Provenance: each value below was estimated by a machine-learned model emulating the named method, and none was calculated or measured. Some random noise has been added.

Going by estimated r2SCAN, the relaxed separation energy per unit area for an interface holding an amount of P equivalent to 0.77 ML between Ru(0001) and baddeleyite-type HfO2(001) (remark: not checked against measurements) should be 0.38 J/m2.
Estimated HSE06 pair binding energy (energy of the isolated neutral defects minus that of the neutral pair) for the first-neighbour pair formed by Sr occupying one Si site and the F interstitial in SiGe: 1.76 eV.
Here the pair binding energy (neutral charge states, negative if unbound) for P occupying one O site with Sb on the Zr sublattice as its nearest neighbour in monoclinic ZrO2 is given by estimated HSE06 as 3.99 eV.
Based on estimated r2SCAN+rVV10, the relaxed separation work for Sb(0001)/Ta2C(01-11) (anti-CdI2 structure) with 1.75 ML of Zr between film and substrate (remark: this method has passed no lab check, and failed one on pairs that react) is estimated at 2.8 J/m2.
For a vacant Ge site as a nearest neighbour of Co occupying one Ge site in Ge (Fd-3m), we find the estimated HSE06 pair binding energy (energy of the isolated neutral defects minus that of the neutral pair) to be 1.6 eV.
For reference, the estimated r2SCAN+rVV10 interfacial work of separation (both surfaces relaxed, impurity retained by the one that binds it more strongly) for K(110) on TiC(110) (rock salt structure) with a sheet density of 5.9e14 H atoms per cm² trapped beneath the film (remark: this method has passed no lab check, and failed one on pairs that react) is 1.0 J/m2.
Estimated r2SCAN predicts the bulk-to-interface segregation energy for Ag at an interstitial site at an interface site in the Rh/Si(111) stack (remark: an idealized interface) to be -2.4 eV.
The estimated r2SCAN+rVV10 prediction for the relaxed separation work of Ag(001) on Fe2P-type Pd2Si(11-21) with 1.20 ML of Si between them (remark: this method has passed no lab check, and failed one on pairs that react) is 2.0 J/m².
The predicted relaxed work of adhesion for the interface between V(110) and ZrO2(110) (polar orthorhombic hafnia structure) containing 10.8 atoms of Zr per square nanometre (remark: not checked against measurements), using estimated r2SCAN, is about 2.1 J/m².
The total neutral-cluster binding energy obtained with estimated HSE06 for a single CGe2V defect in Si (Fd-3m) is about 1.3 eV.
